Estimates, from a fitted model

ML-estimated electron affinity [eV]
CdH₅CI₃N₂ is 3.32
BiO₃ is 7.19
PdCs is 1.46
CdSmRbO₃ is 2.00
TlS₄AsCu₂ is 4.50
Sr₂BaAs₂ is 1.67
Si₂B₃P₂N₉ is 2.16
Li₄MgGe₂Ca₂N₆ is 0.52
CH₅N₂SnCl₃ (Pm3̄m, cubic) is 3.42
Cr₂Na₂K₆Se₇ is 2.23
Ca3Rh4S9 is 4.20
BaBiAgSe3 is 3.50
GaO₂ is 4.20
GeH₅CBr₃N₂ (Pm3̄m, cubic) is 3.56
In₂SrCl₂O₇ is 2.60
RbEuSbS₃ is 2.99